Estimates, from a fitted model

For each compound: ML-estimated elastic constant C44 [GPa]; ML-estimated Debye temperature [K]
Nb2.58Mn0.42: 28, 300
Mo2.91V0.09Sb7: 67, 280
Gd0.5Ce0.5: 23, 140
trigonal TiSeO (space group P-3m1): 19, 300
LiBr0.8I0.2: 17, 230
Mg2Zn3Se5: 22, 260
YSbO4: 69, 470
MnEu2O4: 59, 360
Al0.06Au0.94: 31, 150
cubic Al0.792Mg0.008Co6.32W0.88 (space group Pm-3m): 170, 460
Rh3Ge: 90, 340
SrSnF6: 15, 240
NbCu: 78, 330
Ta0.8W0.2: 90, 270
Al0.65Pt3.35: 80, 250
BrO13Rb3W4: 23, 260